Estimates, from a fitted model

Columns: ML-estimated bandgap [eV]; ML-estimated volume per atom V₀ [Å³ per atom]; ML-estimated tensile modulus [GPa]
Pr₂Si₂S₇: 3.04, 22.9, 61
Cs₂Ba₀.₀₄Mg₀.₉₆Sn₃Se₈: 1.95, 33.2, 25.0
Rb₂BaTa₂O₇: 3.73, 15.49, 135
Tl₀.₈In₀.₈₆Ge₀.₁₄Se₂: 1.82, 28.7, 30.8
LaTlS₂: 2.46, 28.5, 55
Ca0.2Cu0.8F2: 4.02, 12.17, 80
Pt₀.₉₇S₁.₇₅O₀.₂₅: 0.94, 18.40, 82
Zr₀.₅Y₀.₅O₁.₈₉₃: 4.79, 12.93, 231
NaY(TeO₃)₂ (space group Pnma, #62): 3.88, 15.68, 62
MgWMoSe₅S: 1.07, 21.5, 63
Tb₄Ga₀.₇₅Al₀.₂₅SbS₉: 2.20, 22.0, 79
CdSe₀.₀₂S₀.₉₈: 2.39, 25.1, 48.3
Pd₀.₈Pt₀.₂Se₂: 0.57, 20.4, 63
GaP₀.₉₆As₀.₀₄O₄: 6.86, 12.74, 67
Ag₁.₀₂Cu₀.₀₈Pt₀.₈₃Pd₀.₁₄Bi₀.₉₇S₂.₉₆: 0.91, 21.4, 45.5
Nd₂NiS₄: 1.34, 20.4, 98
CsLu₇S₁₀.₈₉Te₀.₁₁ (space group Cmce, #64): 1.89, 25.3, 76
Cs₂AgAlF₆: 5.66, 17.13, 48.5
CsSnSb: 0.57, 40.8, 28.9
Cs2ZrAg0.5Li1.5Te4 (space group C222): 1.96, 35.9, 22.4
CsPb₂Cl₁.₉₅Br₃.₀₅: 3.95, 32.4, 20.1
Sc2EuS4: 1.70, 21.3, 100
Li4HgSe3.85Te0.15HO0.5: 1.68, 19.92, 28.0
Al₀.₉Ga₀.₁As₀.₆Sb₀.₄: 1.62, 25.1, 90